Estimated by a model fitted to DFT

argutite (germania), complex formed by germanium-site zirconium and a vanadium interstitial by ML-HSE (remark: shallow levels aren't counted) → transition level ε(+2/+1) measured from the VBM 2.76 eV